Estimated by a model fitted to DFT

rhombohedral ZnTiO3 (0001)/cubic GaSb (100) stack
functional: ML-predicted r²SCAN+rVV10
interface separation energy: 0.88 J m⁻²

Fm-3m RbF(100) on I-42d CuPN2(101)
functional: ML-predicted r²SCAN+rVV10
interface separation energy: 0.69 J m⁻²

tetragonal SrO2 (001)/cubic BN (100) stack
functional: ML-predicted r²SCAN+rVV10
interface separation energy: 3.55 J m⁻²

tetragonal Sn (101)/cubic RbH (100) stack
functional: ML-predicted r²SCAN+rVV10
remark: this method failed a lab check: work of separation
interface separation energy: 0.47 J m⁻²

orthorhombic LaRh (010)/orthorhombic Bi2TeO5 (100) stack
functional: ML-predicted r²SCAN+rVV10
remark: this method failed a lab check: work of separation
interface separation energy: 1.02 J m⁻²

F-43m ZnSe(110) on F-43m BeS(110)
functional: ML-predicted r²SCAN+rVV10
interface separation energy: 0.18 J m⁻²

P4/mmm FePt(001) on I4/mmm Ca4Bi2O(001)
functional: ML-predicted r²SCAN+rVV10
remark: this method failed a lab check: work of separation
interface separation energy: 1.5 J m⁻²

Cd (0001) on B2O3 (01−11) (trigonal boria type)
functional: ML-predicted r²SCAN+rVV10
remark: this method failed a lab check: a work of adhesion's change between two substrates
work of interfacial separation per unit area: 0.25 J m⁻²